Crystal, Symmetry, System, Theory, Remark, (+1/0) donor level above the valence band [eV]
scandium gallium nitride ScGa3N4, "P-43m, #215", Ga_i, ML-r²SCAN with HSE06 band edges, further charges may be stable, 3.3
LuTaO4, P2/c, Mo on Ta's site, ML-DD-RSH-CAM, further charges may be stable, 3.5
double perovskite Ca3TeO6, -, Cl_O, ML-HSE06, further charges may be stable, 4.0
P4O7S, "P-1, #2", P_i, ML-r²SCAN with HSE06 band edges, further charges may be stable, 2.2
Ba3(BO3)P, "P63/mmc, #194", V_P, ML-HSE06, further charges may be stable, 2.2
iridium fluoride IrF3, "R-3c, #167", Li_i, ML-HSE06, further charges may be stable, 2.3
copper vanadium selenide Cu3VSe4, "P4/n, #85", H_i, ML-r²SCAN with HSE06 band edges, further charges may be stable, 0.5
radium tungsten oxide RaWO4, "P21/c, #14", F_O, ML-r²SCAN with HSE06 band edges, further charges may be stable, 3.9
Li2ZnSnTe4, I-4, Dy on Zn's site, ML-HSE06, further charges may be stable; 4f levels left out, 1.5
calcium zirconium oxide Ca2ZrO4, "Pbam, #55", La_Ca, ML-DD-RSH-CAM, further charges may be stable, 6.2
PdTeO3, "C2/m, #12", Ir_O, ML-HSE06, further charges may be stable, 0.5
CuBi6O4(PO4)4, "P-1, #2", H_O, ML-r²SCAN with HSE06 band edges, further charges may be stable, 2.7
orthorhombic AgInSe2, -, Se_i, ML-r²SCAN+rVV10 with HSE06 band edges, further charges may be stable, 0.2
Ba2InGeN, "P21/m, #11", Y_In, ML-r²SCAN+rVV10 with HSE06 band edges, further charges may be stable, 0.1
Li5GeP3, "P21/c, #14", Re_Li, ML-r²SCAN+rVV10 with HSE06 band edges, further charges may be stable, 1.1
rubidium samarium selenide RbSmSe2, "Aem2, #39", Y_Sm, ML-r²SCAN+rVV10 with HSE06 band edges, further charges may be stable; 4f levels left out, 0.0